Learned estimates of DFT results for known or invented materials.

ML-r2SCAN on a learned potential's paths run on Sr3Ga3GeO2 (P63/mmc), Sr_i migration, path: the easiest finished: activation barrier for hopping = 0.74 eV
ML-r2SCAN on a learned potential's paths run on V4Mn5 (I4/mmm), Mn migration by the interstitial mechanism, path: the easiest finished: activation barrier for hopping = 0.42 eV
ML-r2SCAN on a learned potential's paths run on Sc6SiAs2Te3 (C2/m), vacancy-mediated tellurium self-diffusion, path: the easiest finished: activation barrier for hopping = 2.05 eV
ML-r2SCAN on a learned potential's paths run on MgIrAuZn (Pmmm), Zn_i migration, path: the easiest finished: activation barrier for hopping = 0.46 eV
ML-r2SCAN on a learned potential's paths run on Hf6Ni7Ru2Au9 (P4/mmm), vacancy-mediated gold self-diffusion, path: the easiest finished: activation barrier for hopping = 0.93 eV
ML-r2SCAN on a learned potential's paths run on InGe3N5 (P212121), In migration by the vacancy mechanism, charge: 3, path: the easiest finished: activation barrier for hopping = 1.90 eV
ML-r2SCAN on a learned potential's paths run on SrSi2O5 (Cmce), vacancy-mediated strontium self-diffusion, ion charge: 2, path: the easiest finished: activation barrier for hopping = 2.76 eV
ML-r2SCAN+rVV10 on a learned potential's paths run on Si23Sn2Sb2Se52 (Pca21), vacancy-mediated tin self-diffusion, ion charge: 2, path: the easiest finished: activation barrier for hopping = 1.46 eV
ML-r2SCAN on a learned potential's paths run on MnAlGe (P4/nmm), Al migration by the interstitial mechanism, path: the easiest finished: activation barrier for hopping = 0.78 eV
ML-r2SCAN on a learned potential's paths run on La3FeCoS7 (P63), vacancy-mediated iron self-diffusion, ion charge: 2, path: the easiest finished: activation barrier for hopping = 0.83 eV
ML-r2SCAN on a learned potential's paths run on BaIn3 (P63/mmc), In migration by the interstitial mechanism, path: the easiest finished: activation barrier for hopping = 0.13 eV
ML-r2SCAN on a learned potential's paths run on Zr3MoSi4O16 (Pmm2), O_i migration, path: the easiest finished: activation barrier for hopping = 0.98 eV